# Learned estimates of DFT results for known or invented materials (not simulated directly)

Eu3Sc2O7 (011) (Cmc21, no. 36)
functional: ML-DFT-r2SCAN
work function: 3.5 eV